Estimates, from a fitted model

# ML-estimated shear modulus [GPa]
Au0.94Nb0.06 (Fm-3m): 29.0
FeTaS4: 30.7
Ca2Si3: 37.4
Zr3InCSb: 70
PdAlCu2: 52
In1.24Fe0.76O3: 68
Cu2Ga0.02Ge0.98Se3: 22.8
Ca2BeAs2: 36.4
Si2Sb: 36.0
AlMoCu: 93
Ba3CrCaSeO10: 32.7
Rb7Pt3F19: 12.8
V1.95Mo0.05AlC: 120
Zn2Sn: 25.6
FeRh2O4 (Fd-3m): 51
ZrPd2: 38.3
VCeNi: 24.9
As2BeGe: 55
Mg0.95Cd0.05Ag0.965Ni0.005Sb0.99: 22.6
Co0.95Rh0.05 (Fm-3m): 81
Hf3SiC2: 134
IF3: 8.9
BGaTi2 (P63/mmc): 94
Sc2Ge: 58
ZnTiNi2As2: 53
ZnH2: 15.6
Nb3.9Ge0.1: 36.7
Zn2Si: 51
TaRh2: 94
B2CS: 195
LaAl0.41Ni4.59: 58
Mo2AlC: 112